Surrogate-model predictions

| Crystal | Theory | Remark | Work of interfacial separation [J/m^2] |
|---|---|---|---|
| Pm-3m CuAu3(100) on I-43d Y2C3(100) | ML-predicted r2SCAN+rVV10 | - | 2.71 |
| Ti5Si4(100) (P4_12_12)/Zr(10-11) (P6_3/mmc) | ML-predicted r2SCAN+rVV10 | - | 4.17 |
| NdCd(111) (Pm-3m)/InSb(100) (F-43m) | ML-predicted r2SCAN+rVV10 | this method failed a lab check: work of separation | 2.05 |
| Ni2Si(101) (Pnma)/MgAu(110) (Pm-3m) | ML-predicted r2SCAN+rVV10 | - | 2.5 |
| AuSn(0001) (P6_3/mmc)/TlI(001) (Cmcm) | ML-predicted r2SCAN+rVV10 | this method failed a lab check: work of separation | 0.71 |
| Pt(111) (Fm-3m)/NbO(110) (Pm-3m) | ML-predicted r2SCAN+rVV10 | - | 3.41 |
| NaLuS2(10-14) (R-3m)/ScF3(100) (Pm-3m) | ML-predicted r2SCAN+rVV10 | - | 0.81 |
| CaAgP(10-10) (P-62m)/Cu2ZnSiS4(010) (Pmn2_1) | ML-predicted r2SCAN+rVV10 | - | 0.92 |
| I4/mmm TiH2(112) on Fm-3m LaTe(100) | ML-predicted r2SCAN+rVV10 | - | 1.44 |
| PtS(101) (P4_2/mmc)/PbS(110) (Fm-3m) | ML-predicted r2SCAN+rVV10 | - | 0.76 |
| AlInP2(112) (P-4m2) [zincblende (110)]/Na2Se(110) (Fm-3m) | ML-predicted r2SCAN+rVV10 | - | 0.58 |
| Pt(111) (Fm-3m)/BaSiF6(11-20) (R-3m) | ML-predicted r2SCAN+rVV10 | this method failed a lab check: work of separation | 0.4 |